# Properties predicted by machine learning (not simulated directly)

With ML-r2SCAN meta-GGA, we obtain for CuHfIn3Ni2Pt4 (No. 123) an elastic stiffness constant C33 of 215 GPa. Calculations on ClH21O4Si13 (No. 2) with ML-r2SCAN with spin–orbit coupling yield an energy separation of the spin-split valence bands of 0.00 meV. With ML-r2SCAN+U and PBEsol+U, we obtain for CoO6Te3 (No. 65) an infrared intensity sum of 8326 km/mol. With ML-r2SCAN meta-GGA, we obtain for AuInLa4MgPt (No. 123) a cohesive energy per atom with spin-orbit coupling (SOC) of 4.20 eV atom⁻¹.